At the ML-r²SCAN+rVV10 level, Ba7UAg2Te4S6 (C2/c) shows a formation energy from the elements of -1.91 eV per atom.
At the ML-r²SCAN+rVV10 with HSE06 band edges level, monolayer ZrNCl on PdTe2 (remark: this method failed a lab check) shows an n-type barrier height of 0.28 eV.
According to ML-r²SCAN+U, Ca3Mo2S7 (Cc) (remark: without LO-TO splitting) has an ω_max(Γ) of 428 cm-1.
According to ML-r2SCAN meta-GGA, Ti₂Pt₃Ru (P6₃/mmc, #194) has a plasma energy ħω_p of 2.85 eV.
According to ML-DD-RSH-CAM, Si incorporated on the Ga sublattice (SiGa) in ordered In₀.₅Ga₀.₅P (P4̄m2, #115) (remark: further charges may be stable) has a (+/0) thermodynamic transition level above the valence band edge of 1.84 eV.
According to ML-r²SCAN+rVV10, the (011) facet of BaBiO₂Br (Pnma, #62) has an ionisation energy of 5.31 eV.
According to ML-r2SCAN meta-GGA, the (12-32) surface of ZnFeAl2Te6 (R-3m) has a work function of 5.24 eV.
At the ML-r2SCAN meta-GGA level, Fe₅Cu₂SiAs₃Pd₂ (C222, #21) shows a plasma energy ħω_p of 2.48 eV.
According to ML-r²SCAN+rVV10, PuHBrI (R3m, #160) has a formation energy from the elements of -1.40 eV per atom.
According to ML-HSE06+SOC, the In₀.₄₃₇₅Ga₀.₅₆₂₅As₀.₆₂₅P₀.₃₇₅/In₀.₀₆₂₅Ga₀.₉₃₇₅As₀.₈₁₂₅P₀.₁₈₇₅ interface on AlSb(001) (remark: this method failed a lab check) has a VBO (In₀.₄₃₇₅Ga₀.₅₆₂₅As₀.₆₂₅P₀.₃₇₅ − In₀.₀₆₂₅Ga₀.₉₃₇₅As₀.₈₁₂₅P₀.₁₈₇₅) of -0.16 eV.
At the ML model of a dielectric-dependent hybrid+SOC level, LaGaO3/PbTiO3 on La0.5Y0.5Ga0.25Sc0.75O3(001) (remark: this method failed a lab check) shows a VBO (LaGaO₃ − PbTiO₃) of -1.19 eV.
According to ML-r²SCAN+rVV10 with HSE06 band edges, 1L arsenene in contact with Ni(111) (remark: this method failed a lab check) has an n-type barrier height of 0.86 eV.
At the ML-r2SCAN meta-GGA level, Bi₃Pb deposited on a-HfO₂ (remark: a learned potential made the glass) shows an unrelaxed Wad of 0.25 J m-2.
At the ML-r2SCAN meta-GGA level, the (013) facet of Ni₂Pd (Immm, #71) shows a work function of 4.71 eV.
According to ML-r2SCAN meta-GGA, a-Zn₂₃.₆In₁₈.₃W₁.₇O₅₆.₃ (remark: a learned potential made the glass) has an εs of 15.4.
At the ML-r²SCAN+U level, AgNbO₃ (silver niobate) (R3̄, #148) shows a hole eff. mass of 2.86 m_0.